Estimates, from a fitted model

For each compound: ML-estimated band gap [eV]; ML-estimated thermal conductivity [W/mK]
Cu2Pr2O5 = 1.6 2.91
Ca3Bi2O6 = 3.2 2.02
CdAg4S3 = 1.3 0.378
YBSb2O8 = 3.6 4.72
Zn5.8GaSn0.2O8 = 3.1 10.6
Sn5Mg8Sr2 = 0.23 3.14
Eu0.01Y0.99PO4 = 8.6 9.8
Mn4Sr3NaSbAs4 = 0.67 2.33